Ti<sub>0.8</sub>Er<sub>0.2</sub>O<sub>1.63</sub>N<sub>0.18</sub>/4H-SiC heterojunction
functional: ML-r2SCAN with hybrid band edges
remark: a learned potential made the glass; this method failed a lab check; 4f levels left out
electron barrier: -0.6 eV

amorphous Si1O0.44N1.04 on 4H-SiC
functional: ML-r2SCAN with hybrid band edges
remark: a learned potential made the glass; this method failed a lab check
electron barrier: 2.0 eV

Si<sub>0.8</sub>Hf<sub>0.2</sub>O<sub>2</sub>/Ge heterojunction
functional: ML-r2SCAN with hybrid band edges
remark: a learned potential made the glass; this method failed a lab check
electron barrier: 4.2 eV

Ti<sub>0.6</sub>Nb<sub>0.4</sub>O<sub>1.6</sub>N<sub>0.4</sub>/GaN heterojunction
functional: ML-r2SCAN with hybrid band edges
remark: a learned potential made the glass; this method failed a lab check
electron barrier: 0.3 eV

Si<sub>2</sub>Ta<sub>2</sub>O<sub>9</sub>/Ga<sub>2</sub>AsSb heterojunction
functional: ML-r2SCAN with hybrid band edges
remark: a learned potential made the glass; this method failed a lab check
electron barrier: 2.0 eV

HfZnO<sub>3</sub>/3C-SiC heterojunction
functional: ML-r2SCAN with hybrid band edges
remark: a learned potential made the glass; this method failed a lab check
electron barrier: 1.6 eV

amorphous Sn0.9Hf0.1O1.22N0.52 on 4H-SiC
functional: ML-r2SCAN with hybrid band edges
remark: a learned potential made the glass; this method failed a lab check
electron barrier: -1.4 eV

Be<sub>0.7</sub>Y<sub>0.3</sub>O<sub>0.7</sub>N<sub>0.3</sub>/4H-SiC heterojunction
functional: ML-r2SCAN with hybrid band edges
remark: a learned potential made the glass; this method failed a lab check
electron barrier: 0.7 eV

SiZrO<sub>4</sub>/GaP heterojunction
functional: ML-r2SCAN with hybrid band edges
remark: a learned potential made the glass; this method failed a lab check
electron barrier: 1.9 eV

Ho<sub>2</sub>O<sub>3</sub>/Si heterojunction
functional: ML-r2SCAN with hybrid band edges
remark: a learned potential made the glass; this method failed a lab check; 4f levels left out
electron barrier: 1.5 eV

Tb<sub>0.5</sub>Be<sub>0.5</sub>O<sub>1.07</sub>N<sub>0.12</sub>/GaN heterojunction
functional: ML-r2SCAN with hybrid band edges
remark: a learned potential made the glass; this method failed a lab check; 4f levels left out
electron barrier: 1.7 eV

Dy<sub>2</sub>Si<sub>2</sub>O<sub>7</sub>/GaN heterojunction
functional: ML-r2SCAN with hybrid band edges
remark: a learned potential made the glass; this method failed a lab check; 4f levels left out
electron barrier: 2.8 eV